Machine-learning estimates, not calculations

| crystal | method | remark | result |
|---|---|---|---|
| Pnma Cr3C2 (001)/Pm-3m KMgH3 (100) | ML-estimated r2SCAN+rVV10 | this method failed a lab check: work of separation | work of interfacial separation 1.12 J/m^2 |
| Im-3m Fe (100)/P4/mbm V3B2 (110) | ML-estimated r2SCAN+rVV10 | - | work of interfacial separation 5.38 J/m^2 |
| P-3m1 ZrTe2 (0001)/C2/c Lu2SiO5 (10-1) | ML-estimated r2SCAN+rVV10 | this method failed a lab check: work of separation | work of interfacial separation 0.29 J/m^2 |
| Im-3m Ta (100)/Fd-3m HfW2 (110) | ML-estimated r2SCAN+rVV10 | - | work of interfacial separation 5.37 J/m^2 |
| P-4m2 CdZnTe2 (112) [zincblende (110)]/C2/m Zn2V2O7 (110) | ML-estimated r2SCAN+rVV10 | - | work of interfacial separation 0.39 J/m^2 |
| P-3m1 PtTe2(0001) on C2/m BiSe2(10-1) | ML-estimated r2SCAN+rVV10 | this method failed a lab check: work of separation | work of interfacial separation 0.39 J/m^2 |
| Tl (0001)–NiGe (111) interface | ML-estimated r2SCAN+rVV10 | this method has passed no lab check, and failed one on pairs that react | work of separation (WoS) 1.19 J/m^2 |
| P6222 NbGe2 (10-11)/Im-3m Cr (110) | ML-estimated r2SCAN+rVV10 | - | work of interfacial separation 3.4 J/m^2 |
| P4/mmm CuAu (101)/Pm-3m NdHg (110) | ML-estimated r2SCAN+rVV10 | - | work of interfacial separation 2.3 J/m^2 |
| P6/mmm MgB2 (0001)/R-3m RbTmS2 (0001) | ML-estimated r2SCAN+rVV10 | this method failed a lab check: work of separation | work of interfacial separation 0.57 J/m^2 |
| Ce (001)–Hf-terminated SrHfO3 (010) interface | ML-estimated r2SCAN+rVV10 | this method failed a lab check: a work of adhesion's change between two substrates | work of separation (WoS) 1.75 J/m^2 |
| P4/mmm TaRu(101) on Fm-3m Au(111) | ML-estimated r2SCAN+rVV10 | - | work of interfacial separation 3.44 J/m^2 |
| P63/mmc ZrNi3 (10-10)/P-31c Ti6O (0001) | ML-estimated r2SCAN+rVV10 | - | work of interfacial separation 5.11 J/m^2 |
| P63/mmc Ti (0001)/P63/mmc Sr (0001) | ML-estimated r2SCAN+rVV10 | - | work of interfacial separation 1.92 J/m^2 |
| NiAl (110)–α-cristobalite-type SiO2 (111) interface | ML-estimated r2SCAN+rVV10 | this method failed a lab check: a work of adhesion's change between two substrates | work of separation (WoS) 0.8 J/m^2 |
| P4/nmm Ta2Se (001)/P6/mmm AlB2 (10-12) | ML-estimated r2SCAN+rVV10 | - | work of interfacial separation 0.54 J/m^2 |